Surrogate-model predictions

surrogate r2SCAN+rVV10 predicts that F-43m ZnS(110) on Pnma Sr2Si(010) has a work of separation of 1.2 J/m².